Estimated by a model fitted to DFT

## baddeleyite-type hafnium(IV) oxide, pair made of interstitial N and a Se substitutional on O (N_{i}–Se_{O})
ML-predicted HSE06 results
binding energy E_b (neutral defects, energy cost of separating the pair): 0.36 eV